Surrogate-model predictions

[ML-predicted HSE] alpha-quartz SiO2 (P3221), defect pair of an interstitial vanadium atom and a beryllium-on-silicon substitution (remark: shallow levels aren't counted): acceptor level (0/-1) above E_v = 4.19 eV
[surrogate HSE] Cu2O (Pn-3m), Hf on Cu's site next to interstitial Co (remark: shallow levels aren't counted): donor level (+1/0) above E_v = 1.24 eV
[ML-estimated HSE] zinc-blende SiGe (F-43m), defect pair of an interstitial vanadium atom and a palladium-on-silicon substitution, ordered mixed crystal (remark: shallow levels aren't counted): acceptor level (0/-1) above E_v = 0.87 eV
[ML-estimated HSE] monoclinic HfO2 (P21/c), defect pair of an interstitial nickel atom and a titanium-on-hafnium substitution (remark: shallow levels aren't counted): acceptor level (0/-1) above E_v = 3.78 eV
[estimated HSE] C-type Y2O3, defect pair of a germanium-on-yttrium substitution and a silver-on-yttrium substitution (remark: shallow levels aren't counted): double donor level (+2/+1) above E_v = 0.33 eV
[ML-estimated HSE] beta-Ga2O3 (C2/m), defect pair of an interstitial chlorine atom and a beryllium-on-gallium substitution (remark: shallow levels aren't counted): acceptor level (0/-1) above E_v = 3.4 eV
[ML-HSE] GaN, defect pair of a lithium-on-gallium substitution and a bromine-on-nitrogen substitution (remark: shallow levels aren't counted): double donor level (+2/+1) above E_v = 0.09 eV
[ML-HSE] rutile SnO2, defect pair of an interstitial copper atom and a silicon-on-tin substitution (remark: shallow levels aren't counted): triple donor level (+3/+2) above E_v = 0.23 eV
[ML-HSE] 2H-WSe2, defect pair of a phosphorus-on-selenium substitution and a sodium-on-tungsten substitution (remark: shallow levels aren't counted): donor level (+1/0) above E_v = 0.03 eV
[ML-estimated HSE] monoclinic ZrO2 (P21/c), defect pair of a zirconium vacancy and a magnesium-on-zirconium substitution (remark: shallow levels aren't counted): transition level (-4/-6) above E_v = 2.62 eV
[ML-predicted HSE] AlAs, defect pair of an aluminum vacancy and a nitrogen-on-arsenic substitution (remark: shallow levels aren't counted): double acceptor level (-1/-2) above E_v = 1 eV